Estimates for ideal, clean interfaces

Compound	Theory	Remark	Work of separation [J/m²]
cubic lithium sulfide (111) on cubic gallium arsenide (111)A	ML-estimated r2SCAN+rVV10	-	0.76
orthorhombic bismuth indate (100) on orthorhombic lanthanum lutetium oxide (100)	ML-estimated r2SCAN+rVV10	-	2.51
cubic trichromium silicide (110) on cubic rubidium selenide (110)	ML-estimated r2SCAN+rVV10	this method failed a lab check: work of separation	1.04
Amm2 BaTiO3(010) on Pnma Sb2Se3(101)	ML-estimated r2SCAN+rVV10	-	0.52
cubic LaPb3 (100) on cubic tantalum (100)	ML-estimated r2SCAN+rVV10	-	2.21
Pm-3m CuAu3(111) on P63/mmc La(0001)	ML-estimated r2SCAN+rVV10	-	2.99
Pm-3m K3AuO(110) on Ama2 Sr2SnS4(010)	ML-estimated r2SCAN+rVV10	-	1
tetragonal tantalum dioxide (100) on tetragonal hafnium dihydride (101)	ML-estimated r2SCAN+rVV10	-	1.6